| crystal | symmetry | method | hole mass [m_e] |
|---|---|---|---|
| In2O2(TeO3) | P21/c | ML-r2SCAN meta-GGA | 5.2 |